Al2Ca5Ge2C2 (R32, no. 155) by ML-HSE06 hybrid DFT -> estimated band gap 0.23 eV
Nb3KSe3 (P6_3/m, no. 176) by ML-GW (G₀W₀@HSE06) -> estimated band gap 0.24 eV